# Neural-network predictions for known or invented materials (not first-principles results)

Ho3InS6 in Cmc21 | ML-r2SCAN meta-GGA | ε∞: 6.12
CaSnHg2Au4S8 in P-1 | ML-r2SCAN and r2SCAN+rVV10 | ε∞: 7.22
aluminum monoxide (AlO) in #191 | ML-HSE06 hybrid DFT | ε∞: 3.49
ordered AlSb0.75As0.25 in #215 | ML-HSE06 hybrid DFT | ε∞: 9.7
Y5AlSi6O21 in #5 | ML-PBE0 | ε∞: 2.94
Li4Sr3Si2N6 in #8 | ML-r2SCAN meta-GGA | electronic part of the relative permittivity at the r²SCAN level: 4.75
Cs3Cd2GeI9 in #187 | ML-r2SCAN and r2SCAN+rVV10 | ε∞: 4.47
ZnBe2Te3 in #11 | ML-r2SCAN and r2SCAN+rVV10 | ε∞: 6.99
PbFe2(V2O7)2 in #2 | ML-HSE06 hybrid DFT | ε∞: 4.47
CsKGeSe2S in #11 | ML-HSE06 hybrid DFT | ε∞: 3.76
ordered Hg0.2Zn0.8Te in #119 | ML-r2SCAN meta-GGA | electronic part of the relative permittivity at the r²SCAN level: 8.7
Ba4Ti3S10 in I4/mmm | ML-HSE06 hybrid DFT | ε∞: 9.2
BiGaTeO6 in #163 | ML-HSE06 hybrid DFT | ε∞: 4.42
ZnVO3 in #148 | ML-r2SCAN meta-GGA | electronic part of the relative permittivity at the r²SCAN level: 6.82
Na2PdP2O7 in C2/c | ML-r2SCAN and HSE06 | ε∞: 2.63
CsHgCl3 in #194 | ML-HSE06 hybrid DFT | ε∞: 3.17
silver pertechnetate (AgTcO4) in #88 | ML-r2SCAN meta-GGA | electronic part of the relative permittivity at the r²SCAN level: 5.07
SrAgAuF6 in P1 | ML-r2SCAN meta-GGA | ε∞: 3.13
La4N2Se2O in #12 | ML-r2SCAN meta-GGA | ε∞: 6.43
ordered In0.5Ga0.5YO3 in #9 | ML-r2SCAN meta-GGA | ε∞: 4.06
GeAuS2 in #12 | ML-HSE06, on the structure from r2SCAN | optical dielectric constant ε∞ calculated with HSE06: 6.59
NdCr19O48 in #146 | ML-r2SCANh | ε∞: 4.01
Sr5Ge2Te2 in #64 | ML-HSE06 hybrid DFT | ε∞: 8.3
Cs2RbLa3Se6 in #166 | ML-r2SCAN meta-GGA | electronic part of the relative permittivity at the r²SCAN level: 4.86